Predictions of a model fitted to DFT for real and hypothetical materials

Formula & Functional & Remark & Ideal work of separation [J m-2] \\
\hline
AgMg(110) on Sr-ended SrHfO3(010) (orthorhombic perovskite structure) & ML-r2SCAN+rVV10 & this method failed a lab check & 0.8 \\